Predictions of a model fitted to DFT for possibly hypothetical materials (not simulated directly).

Calculations on the point defect Li_Cd in Cu2CdSiSeS3 [Cm] with ML-HSE06 (remark: further charges may be stable) yield a transition level above valence band (0/-1) of 0.09 eV. Calculations on Y3V3Cd3C11 [C2/c] with ML-r2SCAN yield a resistivity at 300 K of 80 μΩ cm. With ML-r2SCAN, we obtain for Tc in the Ag matrix (T = 800 K) a free energy of segregation to grain boundaries of -0.03 eV. With ML-r2SCAN, we obtain for amorphous 54.8SiO2-19Al2O3-26.2SrO (mol%) (remark: a learned potential made the glass) a predicted gap with tail states of 4.37 eV. Calculations on Al2O3 covered by crystalline Hf3W with ML-r2SCAN (remark: a learned potential made the glass) yield a unrelaxed work of separation of 4.05 J/m². With ML-r2SCAN, we obtain for Sn and Mo on each other's sites in MoSn5 [P6_322] (charge: 0) an energy to exchange two nearby atoms of 2.52 eV. Calculations on amorphous Co62B29Zr9 with ML-r2SCAN (remark: a learned potential made the glass; the modulus is about 15% above a fully relaxed glass's) yield a Young's modulus of 193 GPa. With ML-PBEsol, we obtain for Zr6ZnN [P-1] a predicted band gap of 0.00 eV. Calculations on Ba6BiSc(BO3)6 [P3m1] with ML-r2SCAN+rVV10 yield a bulk modulus of 85 GPa. With ML-r2SCAN, we obtain for ZnCo2CuGe2F2 [P4/nmm] a predicted band gap of 0.00 eV. With an ML model of the study of a defect (r2SCAN+rVV10, against HSE06's band edges, with one trapped carrier's self-interaction removed), we obtain for C on P's site in Mg2Sn2AsP3 [C2] (remark: further charges may be stable) a defect's formation energy in mid-gap, under the growth that favours it of 2.68 eV. Calculations on GaCoO3 [P6_3/mmc] with ML-r2SCAN+U yield a hole mass of 4.0 m_e.